ML-DFT (r2SCAN) gives crystalline Ta3ScC4 on a HfO2 substrate (remark: a learned potential made the glass) a unrelaxed work of separation of 2.02 J/m².
ML-DFT (r2SCAN) gives amorphous SiO2/HfO2 with an oxide layer of 50% Be and 50% Th (remark: a learned potential made the glass; this method failed a lab check; the HfO2 is largely crystalline) a threshold shift of -0.206 V.
ML-r²SCAN+rVV10 gives olivine-type Ca2GeO4 (010) on rhombohedral IrF3 (01-12) (remark: this method failed a lab check) a work of separation of 1.91 J/m².
ML-r²SCAN+rVV10 predicts that the BiCuTe2(101) surface [Pnma] has an ionization potential of 4.58 eV.
ML-r²SCAN+rVV10 predicts that AuCu3-type TmIn3 (110) on cubic La2Hf2O7 (110) (remark: this method failed a lab check) has a work of separation of 0.99 J/m².
ML-DFT (r2SCAN) predicts that Nb2As4O15 [I4_1md] has an electron effective mass of 1.05 m_e.
ML-r²SCAN with HSE06 band edges predicts that a N_As center in FeSi4As4 [P1] (in the growth that favours it most) (remark: further charges may be stable) has a formation energy with Fermi level in mid gap of 2.43 eV.
ML-HSE06 + spin-orbit coupling predicts that Zn0.125Cd0.1875Mg0.6875S/Hg0.0625Mg0.9375S on Al0.25Ga0.75P(110) (remark: this method failed a lab check) has a hole barrier from the first layer into the second of 0.11 eV.
ML-DFT (r2SCAN) gives the V2Ga5/ZnSe (001) contact an interface energy of 0.97 J/m².
ML-HSE06 + spin-orbit coupling predicts that MgS0.75Te0.25/InP on InP(001) (remark: this method failed a lab check) has a hole barrier from the first layer into the second of -0.73 eV.
ML-r²SCAN+rVV10 with HSE06 band edges predicts that single-layer BiOCl supported on NiTe2 (remark: this method failed a lab check) has an electron barrier of -0.01 eV.
ML-r²SCAN+rVV10 predicts that C15H11AlF2As2 [C2/c] has a predicted band gap of 3.33 eV.
ML-DFT (r2SCAN) predicts that Sr8Y9Ge15N31O5 [Pbcm] has a shear modulus of 81 GPa.
an ML model of the study of adsorption in HSE06 (starting from r²SCAN's structures) gives the Sc4ZrNi(100) surface [P4/mmm] an adsorption energy of OH by HSE06 of -2.60 eV.
ML-G0W0 with spin-orbit coupling predicts that MgGa2Te4 [P-42m] has a predicted band gap of 1.57 eV.
ML-DFT (r2SCAN) gives Ca3Mg2Ge2WO12 [I4_1/acd] a static dielectric constant of 12.5.
ML-r²SCAN+rVV10 with HSE06 band edges predicts that a S_i center in FeHgSe2S [Cc] (in the growth that favours it most) (remark: further charges may be stable) has a formation energy with Fermi level in mid gap of 1.20 eV.
ML-r²SCAN and r²SCAN+rVV10 gives NaAs4O6At [P6/mmm] an electronic permittivity of 4.50.
ML-DFT (r2SCAN) gives K2Hf3Pd9P7 [P-6] a shear modulus of 52 GPa.
ML-DFT (r2SCAN) predicts that a-Al0.42Si0.34K0.18La0.06O1.49 (remark: a learned potential made the glass) has a static dielectric constant of 7.04.
ML-r²SCAN with HSE06's shift gives a-Zn0.75Ga0.15La0.1O1.125 (remark: a learned potential made the glass; this method failed a lab check) a predicted Tauc gap of 2.73 eV.
ML-r²SCAN+rVV10 with HSE06 band edges predicts that a fcc Au (111) contact on rock-salt CsI (100) (remark: this method failed a lab check) has an electron barrier of 2.69 eV.
ML-r²SCAN+rVV10 predicts that BaTiH20C18N6 [Pm] has a predicted band gap of 1.74 eV.
ML-DFT (r2SCAN) gives the V6WFe(001) surface [Amm2] a work function of 4.63 eV.